About these data: all values are estimated by a machine-learned model of the named method and are neither calculated nor measured. Some random noise has been added.

For the Cu_Mg-Na_i associate in magnesia, ML-predicted DFT-HSE06 gives the binding energy (positive if they attract) (between neutral defects) as about 6.95 eV.
Going by ML-predicted DFT-HSE06, the binding energy (positive if they attract) (between neutral defects) for F on O's site next to interstitial F in alpha-quartz GeO2 (P3121) should be about 3.97 eV.
If ML-predicted DFT-HSE06 is used for Se on O's site next to interstitial Fe in tetragonal SrTiO3 (I4/mcm), the resulting complex binding energy for neutral defects (positive if bound) is 0.2 eV.
In ML-predicted DFT-HSE06, the neutral binding energy (referenced to the two isolated neutral defects, positive if pairing is favoured) associated with a pair of adjacent defects in 1L MoTe<sub>2</sub> comprising the Cu adatom and a single Sc atom replacing Te is 1.43 eV.
System: a H–W defect pair (H(O)–W(i)) in orthorhombic hafnium(IV) oxide (HfO2) (Pca21, no. 29); functional: ML-predicted DFT-HSE06; binding energy (positive if they attract) (between neutral defects): 3.06 eV.
The ML-predicted DFT-HSE06 binding energy (neutral pair from neutral constituents, positive = bound) for the O_i–Ta_i complex in gallium nitride (GaN) is 4.69 eV.
This section concerns a defect pair of a molybdenum vacancy and substitutional gold on the molybdenum site (VMo–AuMo) in molybdenite (molybdenum disulphide) (P6$_3$/mmc, #194), whose binding energy of the complex (positive if bound) for neutral pair from neutral constituents in ML-predicted DFT-HSE06 is 0.46 eV.
If you need the binding energy (neutral pair from neutral constituents, energy cost of separating the pair) for a complex of a Na atom occupying a B lattice site and an O atom occupying a N lattice site in hexagonal BN, ML-predicted DFT-HSE06 gives 6.1 eV.
When the Sc_{i}-Na_{i} complex in anatase TiO2 is treated with ML-predicted DFT-HSE06, the pair binding energy (> 0 is attractive) for neutral defects is 0.3 eV.
For reference, the ML-predicted DFT-HSE06 Eb for neutral defects (energy released on pairing) for the As_Hf–Au_i complex in m-hafnia is 4.2 eV.
We report the ML-predicted DFT-HSE06 E_bind (neutral defects, positive = bound) for vanadium at an interstitial site next to Zr at an interstitial site in rutile SnO2 as -0.7 eV.
ML-predicted DFT-HSE06 puts the binding energy (neutral defects, positive if bound) for the complex formed by a N-on-S substitution and Ti in an interstitial position in zinc-blende ZnS (F-43m) at 4.38 eV.
Here the complex binding energy (energy released on pairing) for neutral defects for a vacancy of Sn next to Mo on Sn's site in alpha-SnO (P4/nmm) is given by ML-predicted DFT-HSE06 as 1.1 eV.
Entry for a V(O)-Te(O) pair in alpha-quartz SiO₂ (P3₂21, trigonal): ML-predicted DFT-HSE06 E_bind (neutral pair from neutral constituents, energy released on pairing) = 0.0 eV.
Here the binding energy (energy released when two neutral defects form a neutral pair) for an added Cr atom on top of the layer in the first coordination shell of Ta substituting for W in 1L WSe<sub>2</sub> is given by ML-predicted DFT-HSE06 as 1.8 eV.
